# Machine-learning estimates

Ca3NiAgPd [P4/mmm]
functional: ML-r2SCAN
ρλ along the worst axis: 18.3 ×10⁻¹⁶ Ω m²

Ti₄Pd₃Au [R-3m]
functional: ML-r2SCAN
σ_abs/V for a small spherical nanoparticle in water at λ = 700–1350 nm: 5.52 μm²/μm³